| Formula | Space group | Method | Electronic band gap at the r2SCAN+SOC level [eV] |
|---|---|---|---|
| C₁₀H₆N₄O₄Se₂ | P2₁/c | ML-r2SCAN+SOC | 1.2 |